formula  symmetry  theory  predicted E_onset − E_g [eV]
KPuCl5  #15  ML-r2SCAN+rVV10 shifted to the HSE06 gap  0.13
K2Fe2(PO4)3F2  #2  ML-r2SCAN+U shifted to the HSE06 gap  0.05